Machine-learning estimates for possibly hypothetical materials (not calculations):

ML-r²SCAN gives NiRhCo$_6$ (P4/mmm, No. 123) a formation energy from the elements of 0.0 eV/atom.
ML-r2SCAN0 gives Sr$_3$(BO$_3$)$_2$ (R$\bar{3}$c, No. 167) (remark: without LO-TO splitting) a highest-frequency Γ mode without LO–TO splitting of 1304 cm-1.
ML-r²SCAN gives LaYBe$_4$Sn$_2$ (P$\bar{6}$m2, No. 187) a bulk elastic modulus of 76 GPa.
ML-GGA-PBEsol gives Lu$_3$PdGa$_4$ (R3, No. 146) a predicted band gap of 0.0 eV.
ML-r2SCAN with HSE06 band edges gives the N$_{O}$ defect in AlSnO$_3$ (P$\bar{3}$1m, No. 162) (remark: further charges may be stable) a transition level ε(0/-1) measured from the VBM of 1.9 eV.
ML-r²SCAN predicts that NbPtSi deposited on ZnSe(001) has a γ$_{int}$ of 1.4 J m⁻².
ML-r2SCAN with HSE06 band edges gives the Ca$_{i}$ defect in Li$_3$NbO$_3$ (P$\bar{4}$3m, No. 215) (in the growth regime where the defect forms most readily) (remark: further charges may be stable) a formation energy for E$_F$ in the middle of the band gap of 5.2 eV.
ML-r2SCAN+rVV10 predicts that body-centered tetragonal In(110) deposited on rhombohedral MoS$_2$(0001) (remark: this method failed a lab check) has a work of separation W$_{sep}$ of 0.4 J m⁻².
ML-r2SCAN+rVV10 predicts that amorphous Sr-Se-Sb (15 at.% Se and 12 at.% Sb, balance Sr) (remark: a learned potential made the glass) has a density ρ of 3.7 g cm⁻³.
ML-r2SCAN+rVV10 predicts that P$_2$S$_3$ (P$\bar{3}$m1, No. 164) has a m$_h$* of 0.7 m₀.
ML-r²SCAN predicts that a (10$\bar{1}$)-oriented SrLa$_2$WO$_7$ surface (P2$_1$/c, No. 14) (from the bulk band edges) has an ionization potential of 5.6 eV.
ML-r²SCAN gives a (001)-oriented Sc$_2$AgSn$_3$ surface (C2/c, No. 15) a specific surface energy of 0.8 J m⁻².
ML-r2SCAN+rVV10 predicts that CaZrCl6 (C2/c) has a predicted band gap of 3.9 eV.
ML-r2SCAN+rVV10 with HSE06 band edges predicts that the tetragonal TaAs(103)/cubic Sc$_2$O$_3$(110) contact (remark: this method failed a lab check) has a φ$_{Bn}$ of 2.1 eV.
ML-r²SCAN gives a (301)-oriented Ti$_8$P surface (I4/mmm, No. 139) a specific surface energy of 2.0 J m⁻².
ML-r²SCAN predicts that Fe$_2$Si$_3$Ge$_2$ (Fmmm, No. 69) has a bulk elastic modulus of 154 GPa.